Estimates, from a fitted model

Columns: ML-estimated θ_D [K]; ML-estimated modulus of rigidity [GPa]
Ni0.01Pt0.99 | 239 65
Co0.96Ni0.04 | 457 80
Pr2Te2P3 | 253 32.7
Fe3SnN | 365 74
NaNi2As2 | 256 24.2
Bi2PdPt0.96Mn0.04 | 157 28.6
Ba3Ta2CuO9 | 366 70
Tb2Au2Pb | 185 33.4
Sr2TmIrO6 | 399 57
LaCu5 (No. 191) | 269 30.4
KTl2 | 118 8.0
MnP2 | 709 130
Ce3Sb4Al3 | 236 35.2
CdSi2 | 344 33.1
LiB5.7HC0.3 | 973 87
Ti2B | 670 113